1. PtSnSr2O6 (space group P21/c): ML-r2SCAN transverse sound speed 3.07 km/s
2. NpTl3F7 (space group Cm): ML-r2SCAN transverse sound speed 1.185 km/s
3. Au2FrAs (space group Cmcm): ML-r2SCAN transverse sound speed 1.018 km/s
4. MgLaGe (space group I4/mmm): ML-r2SCAN transverse sound speed 2.88 km/s
5. MgRh2Al2 (space group Cmc21): ML-r2SCAN transverse sound speed 3.08 km/s
6. Sr2LaTi4 (space group Immm): ML-r2SCAN transverse sound speed 2.14 km/s
7. Y4VGa2IrRh6 (space group C2): ML-r2SCAN transverse sound speed 2.26 km/s
8. GaCo2LaP (space group P4/nmm): ML-r2SCAN transverse sound speed 2.79 km/s
9. Sn4AuLu (space group Cmmm): ML-r2SCAN transverse sound speed 1.50 km/s
10. Sr5Ho4Ni6Hg5 (space group P4mm): ML-r2SCAN transverse sound speed 1.56 km/s
11. In2ZnMgTm2O8 (space group R3m): ML-r2SCAN+U transverse sound speed 2.90 km/s
12. Zn4RhPd5 (space group P4/mmm): ML-r2SCAN transverse sound speed 2.31 km/s